Learned estimates of DFT results for possibly hypothetical materials (not calculations).

Compound & Space group & Theory & Remark & Result \\
\hline
Ag2Cu3Zn5Li5P5 & #11 & ML-r2SCAN+rVV10 & - & predicted energy gap 0.00 eV \\
melt-quenched amorphous Hf22.6La21.7O11.1N44.5 & - & ML-r²SCAN & a learned potential made the glass & total dielectric constant (electronic + ionic) 26.2 \\